Estimated by a model fitted to DFT

Compound & Symmetry & System & Theory & Result \\
\hline
ordered Hf$_{0.5}$Zr$_{0.5}$O$_2$ & Pc, monoclinic & vacancy-zinc pair ($\mathrm{Va_{Hf}}$–$\mathrm{Zn_{Zr}}$), long-range-ordered alloy & ML-predicted HSE06 & pair binding energy ($\mathrm{Zn_{Zr}}$[-2] + $\mathrm{Va_{Hf}}$[-2] -> ($\mathrm{Zn_{Zr}}$–$\mathrm{Va_{Hf}}$)[-4], energy cost of separating the pair) 0.06 eV \\
4H-SiC & - & carbon-titanium pair ($\mathrm{C_{i}}$–$\mathrm{Ti_{Si}}$) & surrogate HSE06 & pair binding energy ($\mathrm{Ti_{Si}}$[0] + $\mathrm{C_{i}}$[+2] -> ($\mathrm{Ti_{Si}}$–$\mathrm{C_{i}}$)[+2], energy cost of separating the pair) 0.91 eV \\
zircon (ZrSiO$_4$) & - & chlorine-tin pair ($\mathrm{Cl_{i}}$–$\mathrm{Sn_{Si}}$) & estimated HSE06 & pair binding energy (neutral pair from neutral constituents, energy cost of separating the pair) 0.41 eV \\
rutile SnO2 & P42/mnm & Al on Sn's site next to interstitial Co & ML-predicted HSE06 & pair binding energy ($\mathrm{Al_{Sn}}$[0] + $\mathrm{Co_{i}}$[+2] -> ($\mathrm{Al_{Sn}}$–$\mathrm{Co_{i}}$)[+2], energy cost of separating the pair) 1.68 eV \\
cubic AlAs & - & lithium-lithium pair ($\mathrm{Li_{i}}$–$\mathrm{Li_{Al}}$) & ML-HSE06 & pair binding energy ($\mathrm{Li_{Al}}$[-1] + $\mathrm{Li_{i}}$[+1] -> ($\mathrm{Li_{Al}}$–$\mathrm{Li_{i}}$)[0], energy cost of separating the pair) 0.77 eV \\
zinc-blende Si$_{0.5}$Ge$_{0.5}$ & F$\bar{4}$3m, cubic & vacancy-scandium pair ($\mathrm{Va_{Ge}}$–$\mathrm{Sc_{Si}}$), long-range-ordered alloy & ML-HSE06 & pair binding energy ($\mathrm{Sc_{Si}}$[-1] + $\mathrm{Va_{Ge}}$[-2] -> ($\mathrm{Sc_{Si}}$–$\mathrm{Va_{Ge}}$)[-3], energy cost of separating the pair) 0.96 eV \\
low quartz (SiO$_2$) & - & scandium-aluminum pair ($\mathrm{Sc_{Si}}$–$\mathrm{Al_{Si}}$) & ML-estimated HSE06 & pair binding energy (Fermi energy at the valence band edge, energy cost of separating the pair) 0.77 eV \\
cubic diamond (C) & - & oxygen-magnesium pair ($\mathrm{O_{i}}$–$\mathrm{Mg_{C}}$) & ML-predicted HSE06 & pair binding energy ($\mathrm{Mg_{C}}$[0] + $\mathrm{O_{i}}$[0] -> ($\mathrm{Mg_{C}}$–$\mathrm{O_{i}}$)[0], energy cost of separating the pair) 4 eV \\
h-BN & P6$_3$/mmc, hexagonal & iron-aluminum pair ($\mathrm{Fe_{i}}$–$\mathrm{Al_{B}}$) & estimated HSE06 & pair binding energy (Fermi energy at the valence band edge, energy cost of separating the pair) 0.64 eV \\
wurtzite ZnO & - & hydrogen-germanium pair ($\mathrm{H_{i}}$–$\mathrm{Ge_{Zn}}$) & ML-HSE06 & pair binding energy ($\mathrm{Ge_{Zn}}$[0] + $\mathrm{H_{i}}$[+1] -> ($\mathrm{Ge_{Zn}}$–$\mathrm{H_{i}}$)[+1], energy cost of separating the pair) 0.57 eV \\
zinc-blende GaAs & F$\bar{4}$3m, cubic & beryllium-oxygen pair ($\mathrm{Be_{i}}$–$\mathrm{O_{As}}$) & estimated HSE06 & pair binding energy (Fermi energy at the conduction band edge, energy cost of separating the pair) 1.3 eV \\
InGaZnO$_4$ & P2/m, monoclinic & calcium-beryllium pair ($\mathrm{Ca_{Zn}}$–$\mathrm{Be_{Ga}}$), long-range-ordered alloy & ML-estimated HSE06 & pair binding energy (Fermi energy at mid-gap, energy cost of separating the pair) 0.17 eV \\